Estimates, from a fitted model

# ML-estimated bandgap [eV]
Mg0.6Cd1.4SiSe4 is 2.56
In2Li2GeTe6 is 1.21
Ho2S0.1O2.9 is 5.12
Cr2BaI7Cl is 1.43
Fe0.99Co0.01Te is 0.56
FeCs3C6O6 is 2.91
Ba3O4 is 3.10
RbBaAg5GeSe6 is 1.29
Zn0.85Y0.15O is 3.40
SnS1.25Se0.75 is 1.74
In1.3Ga0.7CuS3.5 is 1.77
Li3SrMn0.98Fe0.02N3 is 1.06
ZnPbN2 is 0.74
Bi1.66In0.34S3 is 1.07
Ba2CrN2O2 is 1.62
K3B6FO10 is 6.81
Li0.9Zn0.1Ge1.57Ga0.43N3 (Cmc21) is 3.65
EuBa2Re0.95Cl0.05O6 is 1.08
TlMoS2 is 0.96
ScK2CsCl6 is 5.39
MoZnCa2O6 is 2.73
Ti0.64Ge0.36O2 is 3.20
Bi1.7Sb0.3Te2Se is 0.24
La3BS3O3 is 2.66